Estimates for ideal, clean interfaces

formula & method & interface separation energy [J/m^2] \\
\hline
I4/mcm Mo5Si3(101) on P63/m Ti3Se4(10-10) & ML-r2SCAN+rVV10 & 2.43 \\